Within ML-r2SCAN+rVV10 with HSE06 band edges, CuInO2(11-20) (R-3m) on top of Bi2O2Se(103) (I4/mmm) is found to have a valence band offset (CuInO2 relative to Bi2O2Se) of 0.2 eV.

BaTiO3(11-20) (R3m) on top of CuGaSe2(110) (I-42d), fit 2 was studied in ML-r2SCAN+rVV10 with HSE06 band edges, where its valence band offset (BaTiO3 relative to CuGaSe2) equals -3.1 eV.

Within ML-r2SCAN+rVV10 with HSE06 band edges, P63/mmc SrCuAs(10-10) on Pnma Ca2Ge(001) is found to have a valence band offset (SrCuAs relative to Ca2Ge) of -0.1 eV.

LiF(100) (Fm-3m) on top of 4H SiC(11-20) was studied in ML-r2SCAN+rVV10 with HSE06 band edges, where its valence band offset (LiF relative to SiC) equals -5.8 eV.

Within ML-r2SCAN+rVV10 with HSE06 band edges, TiPtGe(110) (F-43m) on top of BeTe(110) (F-43m) is found to have a valence band offset (TiPtGe relative to BeTe) of 0.7 eV.

Within ML-r2SCAN+rVV10 with HSE06 band edges, PbTi3O7(101) (P21/m) on top of MoS2(0001) (R3m) is found to have a valence band offset (PbTi3O7 relative to MoS2) of -1.3 eV.

Fm-3m SrF2(110) on C2/m Al2O3(100) was studied in ML-r2SCAN+rVV10 with HSE06 band edges, where its valence band offset (SrF2 relative to Al2O3) equals -2.5 eV.

SiO2(10-10) (P3221) on top of LaCuO2(01-12) (R-3m) was studied in ML-r2SCAN+rVV10 with HSE06 band edges, where its valence band offset (SiO2 relative to LaCuO2) equals -2.6 eV.

Within ML-r2SCAN+rVV10 with HSE06 band edges, Pnnm Bi2O2S(011) on Imma Zn2SnO4(001) [spinel (100)] is found to have a valence band offset (Bi2O2S relative to Zn2SnO4) of 0.9 eV.

Within ML-r2SCAN+rVV10 with HSE06 band edges, RuP2(010) (Pnnm) on top of CuBS2(103) (I-42d) is found to have a valence band offset (RuP2 relative to CuBS2) of -0.1 eV.

Within ML-r2SCAN+rVV10 with HSE06 band edges, SiO2(101) (P41212) on top of Rb2S(110) (Fm-3m) is found to have a valence band offset (SiO2 relative to Rb2S) of -3.6 eV.

Within ML-r2SCAN+rVV10 with HSE06 band edges, InTaO4(11-1) (P2/c) on top of Si(100) (Fd-3m) is found to have a valence band offset (InTaO4 relative to Si) of -3.7 eV.

Within ML-r2SCAN+rVV10 with HSE06 band edges, K2S(111) (Fm-3m) on top of AgIn5Se8(001) (P-42m) is found to have a valence band offset (K2S relative to AgIn5Se8) of 0.7 eV.

Within ML-r2SCAN+rVV10 with HSE06 band edges, InAs(110) (F-43m) on top of TiCoSb(110) (F-43m) is found to have a valence band offset (InAs relative to TiCoSb) of -0.3 eV.

CdSe(110) (F-43m) on top of CdZnTe2(100) (P-4m2) [zincblende (110)] was studied in ML-r2SCAN+rVV10 with HSE06 band edges, where its valence band offset (CdSe relative to CdZnTe2) equals -0.7 eV.

KF(100) (Fm-3m) on top of Si2CN4(100) (Aea2) was studied in ML-r2SCAN+rVV10 with HSE06 band edges, where its valence band offset (KF relative to Si2CN4) equals -2.4 eV.

SrCO3(100) (Pnma) on top of BiGaO3(010) (Pcca) was studied in ML-r2SCAN+rVV10 with HSE06 band edges, where its valence band offset (SrCO3 relative to BiGaO3) equals -1.5 eV.

Cm AlGa3N4(010) [wurtzite (11-20)] on I-42d CuBSe2(101) was studied in ML-r2SCAN+rVV10 with HSE06 band edges, where its valence band offset (AlGa3N4 relative to CuBSe2) equals -1.7 eV.

ZnS(100) (F-43m) on top of ScAlN2(010) (Pmc21) [wurtzite (10-10)], fit 2 was studied in ML-r2SCAN+rVV10 with HSE06 band edges, where its valence band offset (ZnS relative to ScAlN2) equals 0.2 eV.

Within ML-r2SCAN+rVV10 with HSE06 band edges, AlInAs2(100) (P-4m2) [zincblende (110)] on top of SnO2(110) (Fm-3m) is found to have a valence band offset (AlInAs2 relative to SnO2) of 3.0 eV.

Within ML-r2SCAN+rVV10 with HSE06 band edges, TlF3(010) (Pnma) on top of Cs2TeCl6(110) (Fm-3m) is found to have a valence band offset (TlF3 relative to Cs2TeCl6) of -3.3 eV.

Within ML-r2SCAN+rVV10 with HSE06 band edges, I-42d ZnSnP2(100) on Amm2 BaTiO3(100) is found to have a valence band offset (ZnSnP2 relative to BaTiO3) of 2.0 eV.

Pnma LaYO3(110) on Pnma PbBi2S4(001) was studied in ML-r2SCAN+rVV10 with HSE06 band edges, where its valence band offset (LaYO3 relative to PbBi2S4) equals -1.3 eV.

RbO(001) (Immm) on top of Ag2ZnSnS4(001) (I-42m) was studied in ML-r2SCAN+rVV10 with HSE06 band edges, where its valence band offset (RbO relative to Ag2ZnSnS4) equals 0.6 eV.

CoAsS(010) (Pca21) on top of SnO2(100) (P42/mnm) was studied in ML-r2SCAN+rVV10 with HSE06 band edges, where its valence band offset (CoAsS relative to SnO2) equals 2.2 eV.

Within ML-r2SCAN+rVV10 with HSE06 band edges, AgI(110) (F-43m) on top of In4Sn3O12(001) (P-1) is found to have a valence band offset (AgI relative to In4Sn3O12) of 2.2 eV.

Within ML-r2SCAN+rVV10 with HSE06 band edges, CaHCl(001) (P4/nmm) on top of YScO3(001) (Pnma) is found to have a valence band offset (CaHCl relative to YScO3) of -0.5 eV.

Within ML-r2SCAN+rVV10 with HSE06 band edges, Pnma YScO3(100) on F-43m GaAs(110) is found to have a valence band offset (YScO3 relative to GaAs) of -3.1 eV.

Within ML-r2SCAN+rVV10 with HSE06 band edges, Si3Ge(210) (P-4m2) [diamond structure (310)] on top of SiC(110) (F-43m) is found to have a valence band offset (Si3Ge relative to SiC) of 1.6 eV.

Fm-3m MnSe(100) on Fd-3m N(100) was studied in ML-r2SCAN+rVV10 with HSE06 band edges, where its valence band offset (MnSe relative to N) equals 3.7 eV.

Within ML-r2SCAN+rVV10 with HSE06 band edges, Gd3NbO7(100) (Cmcm) on top of CuBSe2(110) (I-42d) (remark: 4f levels left out) is found to have a valence band offset (Gd3NbO7 relative to CuBSe2) of -2.6 eV.

KF(100) (Fm-3m) on top of YCuO2(11-22) (P63/mmc) was studied in ML-r2SCAN+rVV10 with HSE06 band edges, where its valence band offset (KF relative to YCuO2) equals -4.5 eV.